# Output of a DFT surrogate for materials that may not exist (not calculations)

[ML-HSE06] CaWO4 (space group I41/a), (110) surface, from the bulk band edges: valence band maximum below the vacuum level = 8.70 eV
[ML-r²SCAN] rhombohedral CaEuO2 (space group R-3m, no. 166), (01-18) surface, from the bulk band edges: valence band maximum below the vacuum level = 2.03 eV
[ML-r²SCAN] Ca2Mg2As2Se (space group R-3m), (01-18) surface, from the bulk band edges: valence band maximum below the vacuum level = 4.22 eV
[ML-HSE06] tetragonal Ba2CaI2O2 (space group I4/mmm, no. 139), (103) surface, from the bulk band edges: valence band maximum below the vacuum level = 5.06 eV
[ML-r²SCAN+U] trigonal As2CuO6 (space group P-31m, no. 162), (10-11) surface, from the bulk band edges: valence band maximum below the vacuum level = 7.91 eV
[ML-HSE06] Sc2TiPbSeO5 (space group C2/c), (100) surface, from the bulk band edges: valence band maximum below the vacuum level = 4.98 eV
[ML-r²SCAN+U] monoclinic GaMoO4 (space group P2_1/c, no. 14), (110) surface, from the bulk band edges: valence band maximum below the vacuum level = 7.05 eV
[ML-HSE06] monoclinic LiH2AsO4·H2O (space group P2_1/m, no. 11), (100) surface, from the bulk band edges: valence band maximum below the vacuum level = 8.31 eV
[ML-r²SCAN] chalcopyrite-type LiN2P, (112) surface, from the bulk band edges: valence band maximum below the vacuum level = 6.75 eV
[ML-r²SCAN+U] monoclinic HKO6SiU (space group P2_1, no. 4), (10-1) surface, from the bulk band edges: valence band maximum below the vacuum level = 6.69 eV
[ML-r²SCAN+rVV10] tetragonal ordered Cd0.5Hg0.25Zn0.25Te (space group I-42m, no. 121), (102) surface, from the bulk band edges: valence band maximum below the vacuum level = 5.37 eV
[ML-r²SCAN] orthorhombic Ag2Hg3P2S9 (space group Pna2_1, no. 33), (100) surface, from the bulk band edges: valence band maximum below the vacuum level = 6.01 eV
[ML-r²SCAN+rVV10] orthorhombic InMoNbO7 (space group Pca2_1, no. 29), (100) surface, from the bulk band edges: valence band maximum below the vacuum level = 8.18 eV
[ML-r²SCAN+rVV10] monoclinic GaLiO4Ra2 (space group P2_1/m, no. 11), (10-1) surface, from the bulk band edges: valence band maximum below the vacuum level = 3.84 eV
[ML-HSE06] RbTlWSe4 (space group C2), (100) surface, from the bulk band edges: valence band maximum below the vacuum level = 5.87 eV
[ML-r²SCAN+rVV10] monoclinic ordered Ba0.75Sr2.25SbP (space group Cm, no. 8), (112) surface, from the bulk band edges: valence band maximum below the vacuum level = 2.91 eV